{"compound": "4H-SiC channel with an a-Hf0.5Si0.5O1.09N0.27 dielectric", "method": "ML-r2SCAN with hybrid band edges", "remark": "a learned potential made the glass; this method failed a lab check", "electron injection barrier [eV]": 1.27}
{"compound": "SiGe channel with an a-Sc2Hf2O7 dielectric", "method": "ML-r2SCAN with hybrid band edges", "remark": "a learned potential made the glass; this method failed a lab check", "electron injection barrier [eV]": 2.05}
{"compound": "Si channel with an a-Al0.5Nd0.5O1.09P0.27 dielectric", "method": "ML-r2SCAN with hybrid band edges", "remark": "a learned potential made the glass; this method failed a lab check; 4f levels left out", "electron injection barrier [eV]": 1.56}
{"compound": "GaN channel with an a-MgO0.86N0.1 dielectric", "method": "ML-r2SCAN with hybrid band edges", "remark": "a learned potential made the glass; this method failed a lab check", "electron injection barrier [eV]": 0.42}
{"compound": "amorphous Cd0.5Hf0.5O0.91N0.39 on GaN", "method": "ML-r2SCAN with hybrid band edges", "remark": "a learned potential made the glass; this method failed a lab check", "electron injection barrier [eV]": -0.27}
{"compound": "GaN channel with an a-Al0.9P0.1O0.6N0.6 dielectric", "method": "ML-r2SCAN with hybrid band edges", "remark": "a learned potential made the glass; this method failed a lab check", "electron injection barrier [eV]": 1.94}
{"compound": "4H-SiC channel with an a-Si0.9In0.1O1.95 dielectric", "method": "ML-r2SCAN with hybrid band edges", "remark": "a learned potential made the glass; this method failed a lab check", "electron injection barrier [eV]": 1.57}
{"compound": "amorphous Ca0.7Sc0.3O1.15 on Ge", "method": "ML-r2SCAN with hybrid band edges", "remark": "a learned potential made the glass; this method failed a lab check", "electron injection barrier [eV]": 2.39}
{"compound": "GaN channel with an a-La0.6Tb0.4S1.29N0.14 dielectric", "method": "ML-r2SCAN with hybrid band edges", "remark": "a learned potential made the glass; this method failed a lab check; 4f levels left out", "electron injection barrier [eV]": 0.89}
{"compound": "Ge channel with an a-Ti0.7La0.3O1.85 dielectric", "method": "ML-r2SCAN with hybrid band edges", "remark": "a learned potential made the glass; this method failed a lab check", "electron injection barrier [eV]": 1.68}
{"compound": "Si channel with an a-InBO3 dielectric", "method": "ML-r2SCAN with hybrid band edges", "remark": "a learned potential made the glass; this method failed a lab check", "electron injection barrier [eV]": -0.18}
{"compound": "InAs channel with an a-Si0.8Ge0.2O2 dielectric", "method": "ML-r2SCAN with hybrid band edges", "remark": "a learned potential made the glass; this method failed a lab check", "electron injection barrier [eV]": 4.38}
{"compound": "GaP channel with an a-Hf0.8Si0.2O1.22N0.52 dielectric", "method": "ML-r2SCAN with hybrid band edges", "remark": "a learned potential made the glass; this method failed a lab check", "electron injection barrier [eV]": 1.17}
{"compound": "GaN channel with an a-ErTaO4 dielectric", "method": "ML-r2SCAN with hybrid band edges", "remark": "a learned potential made the glass; this method failed a lab check; 4f levels left out", "electron injection barrier [eV]": 1.60}
{"compound": "amorphous Sc0.8Si0.2O1.6 on 4H-SiC", "method": "ML-r2SCAN with hybrid band edges", "remark": "a learned potential made the glass; this method failed a lab check", "electron injection barrier [eV]": 1.13}
{"compound": "1L-MoSe2 channel with an a-Lu2Se3 dielectric", "method": "ML-r2SCAN with hybrid band edges", "remark": "a learned potential made the glass; this method failed a lab check", "electron injection barrier [eV]": 1.58}